Estimated by a model fitted to DFT

When the Cr(110)/BeO(10−10) (wurtzite structure) interface is calculated with surrogate r2SCAN+rVV10 (remark: this method failed a lab check: a work of adhesion's change between two substrates), the work of interfacial separation per unit area is 1.4 J/m^2.